Predictions of a model fitted to DFT for real and hypothetical materials (not first-principles results):

Cr$_{3}$KSe$_{3}$(12$\bar{3}$0) surface [No. 176], from the bulk band edges
functional: ML-r2SCAN
ionization potential: 4.2 eV

MoO$_{4}$Sr(1 1 0) surface [No. 141], from the bulk band edges
functional: ML-HSE06
ionization potential: 8.8 eV

TiFe(PO4)2 [R-3m], (01-18) surface, from the bulk band edges
functional: ML-HSE06
ionization potential: 7.0 eV

Y2AlSiO5N [C2], (001) surface, from the bulk band edges
functional: ML-HSE06
ionization potential: 5.8 eV